compound & symmetry & theory & remark & predicted onset–gap separation (E_onset − E_gap) [eV] \\
\hline
K2ReI5Br & No. 107 & ML-r2SCAN+rVV10 shifted to the HSE06 gap & - & 0.362 \\
Gd2Cr3O12 & P-1 & ML-r2SCAN+U shifted to the HSE06 gap & - & 0.065 \\
KLiAl2Cl8 & R-3 & ML-r2SCAN shifted to the HSE06 gap with spin–orbit coupling & - & 0.186 \\
ordered Mg0.5Zn0.5GeTeS2 & No. 2 & ML-r2SCAN+rVV10 shifted to the HSE06 gap & - & 0.309 \\
AgTbCdTe3 & No. 63 & ML-r2SCAN+rVV10 shifted to the HSE06 gap & 4f levels left out & 0.315 \\
HoNaTe2 & P-421m & ML-r2SCAN+rVV10 shifted to the HSE06 gap & 4f levels left out & 0.634 \\
KSeH & No. 40 & ML-r2SCAN shifted to the HSE06 gap & - & 0.078 \\
BaSrPrSbO6 & No. 225 & ML-r2SCAN shifted to the HSE06 gap & 4f levels left out & 0.648 \\
Rb3CdNi2F9 & No. 164 & ML-r2SCAN+U shifted to the HSE06 gap & - & 0.251 \\
Dy3GaS6 & No. 1 & ML-r2SCAN shifted to the HSE06 gap & 4f levels left out & 0.286 \\
K2PbUO6 & Fm-3m & ML-r2SCAN shifted to the HSE06 gap with spin–orbit coupling & - & 0.267 \\
Na2SrAl4Ge4O16 & No. 45 & ML-r2SCAN shifted to the HSE06 gap & - & 0.407 \\
ZnGa2Te3S & No. 1 & ML-r2SCAN+rVV10 shifted to the HSE06 gap & - & 0.180 \\
GaMoF6 & R-3 & ML-r2SCAN+U shifted to the HSE06 gap & - & 0.671 \\
ordered CsKZn0.5Hg0.5Se3 & No. 160 & ML-r2SCAN+rVV10 shifted to the HSE06 gap & - & 0.130 \\
Au2Zr(SeO3)2F2 & No. 6 & ML-r2SCAN shifted to the HSE06 gap & - & 0.376 \\
C13H15ClN2O & No. 4 & ML-r2SCAN+rVV10 shifted to the HSE06 gap & - & 0.050 \\
Cs2NaGaF6 & No. 164 & ML-r2SCAN shifted to the HSE06 gap & - & 0.200 \\
ordered Cs1.75KRb0.25Ca2Br7 & No. 156 & ML-r2SCAN+rVV10 shifted to the HSE06 gap & - & 0.122 \\
AgFePdO4 & No. 166 & ML-r2SCAN+U shifted to the HSE06 gap & - & 0.188 \\
In7Ga7As2P12 & No. 36 & ML-r2SCAN+rVV10 shifted to the HSE06 gap & - & 0.087 \\
Pb7Br2O12 & No. 174 & ML-r2SCAN shifted to the HSE06 gap with spin–orbit coupling & - & 0.155 \\
NaBaAgSnSe4 & No. 82 & ML-r2SCAN+rVV10 shifted to the HSE06 gap & - & 0.756 \\
titanium oxybromide (TiOBr) & No. 59 & ML-r2SCAN+U+rVV10 shifted to the HSE06 gap & - & 0.561 \\
Tl3CdICl4 & No. 12 & ML-r2SCAN+rVV10 shifted to the HSE06 gap & - & 0.330 \\
C12H16N6CuO2W2 & No. 2 & ML-r2SCAN+rVV10 shifted to the HSE06 gap & - & 0.172 \\
YMnO2(BO3) & No. 1 & ML-r2SCAN+U shifted to the HSE06 gap & - & 0.175 \\
Na3Al2IrO6 & No. 12 & ML-r2SCAN shifted to the HSE06 gap & - & 0.139 \\
Bi(NO3)(SeO3) & No. 15 & ML-r2SCAN+rVV10 shifted to the HSE06 gap & - & 0.120 \\
NaTi8Mg13 & No. 1 & ML-r2SCAN+U shifted to the HSE06 gap & - & 0.220 \\
BaCr2F6 & No. 12 & ML-r2SCAN+U shifted to the HSE06 gap & - & 0.221 \\
C6H11BiCl2O & No. 2 & ML-r2SCAN+rVV10 shifted to the HSE06 gap & - & 0.081 \\